* interface of β-Al$_{0.5}$In$_{0.5}$GaO$_3$ with β-Al$_{0.25}$In$_{0.5}$Ga$_{1.25}$O$_3$ on a ($\bar{2}$01) β-Ga$_2$O$_3$ substrate: an ML model of a dielectric-dependent hybrid + spin-orbit coupling (remark: this method failed a lab check) electron barrier from the first layer into the second -0.14 eV
* Cs$_2$LaUSe$_4$ (space group P2/m): ML-r²SCAN+rVV10 electron effective mass 0.48 electron masses